Surrogate-model predictions

## CdS(101̄0) (P6₃mc) with a HfTe₂(0001) (P3̄m1) overlayer
ML-predicted r2SCAN+rVV10 results
remark: this method failed a lab check: work of separation
interfacial work of separation: 0.33 J/m2

## Ca₃SnO(100) (Pm3̄m) with a Co(101̄0) (P6₃/mmc) overlayer
ML-predicted r2SCAN+rVV10 results
remark: this method failed a lab check: work of separation
interfacial work of separation: 1.4 J/m2

## LaMg₃(100) (Fm3̄m) with a FeCo(110) (Pm3̄m) overlayer
ML-predicted r2SCAN+rVV10 results
interfacial work of separation: 2.78 J/m2

## P63/mcm Zr5Si3(0001) on P63mc CdS(10-10)
ML-predicted r2SCAN+rVV10 results
remark: this method failed a lab check: work of separation
interfacial work of separation: 2.51 J/m2

## Rb₂PtS₂(013) (Immm) with a Ni(100) (Fm3̄m) overlayer
ML-predicted r2SCAN+rVV10 results
remark: this method failed a lab check: work of separation
interfacial work of separation: 1.68 J/m2

## Te₂SO₇(110) (Pmn2₁) with a CdAs₂(110) (I4₁22) overlayer
ML-predicted r2SCAN+rVV10 results
interfacial work of separation: 0.74 J/m2

## LaPd₃(111) (Pm3̄m) with a Ru(0001) (P6₃/mmc) overlayer
ML-predicted r2SCAN+rVV10 results
interfacial work of separation: 3.33 J/m2

## CdTe(100) (F4̄3m) with a TmNiSb(100) (F4̄3m) overlayer
ML-predicted r2SCAN+rVV10 results
interfacial work of separation: 1.53 J/m2

## LiRhO₂(0001) (R3̄m) with a SrGeTeO₆(112̄0) (P312) overlayer
ML-predicted r2SCAN+rVV10 results
interfacial work of separation: 1.39 J/m2

## Ta(110) bonded to Nb-ended NbB₂(0001)
ML-predicted r2SCAN+rVV10 results
remark: this method has passed no lab check, and failed one on pairs that react
interfacial work of separation: 5.57 J/m2

## Pd(100) (Fm3̄m) with a Hf₃Si₂(100) (P4/mbm) overlayer
ML-predicted r2SCAN+rVV10 results
interfacial work of separation: 5.04 J/m2

## Hf(0001) (P6₃/mmc) with a ZrRh₃(100) (Pm3̄m) overlayer
ML-predicted r2SCAN+rVV10 results
interfacial work of separation: 6.15 J/m2

## NaH(100) (Fm3̄m) with a Pt(111) (Fm3̄m) overlayer
ML-predicted r2SCAN+rVV10 results
remark: this method failed a lab check: work of separation
interfacial work of separation: 1.78 J/m2

## MgAl₂Se₄(0001) (R3̄m) with an Ag₂O(100) (Pn3̄m) overlayer
ML-predicted r2SCAN+rVV10 results
interfacial work of separation: 0.55 J/m2

## Ca₃VN₃(100) (Cmcm) with an YZn(110) (Pm3̄m) overlayer
ML-predicted r2SCAN+rVV10 results
remark: this method failed a lab check: work of separation
interfacial work of separation: 1.21 J/m2

## Te₂SO₇(010) (Pmn2₁) with a BeSiN₂(100) (Pna2₁) overlayer
ML-predicted r2SCAN+rVV10 results
interfacial work of separation: 0.9 J/m2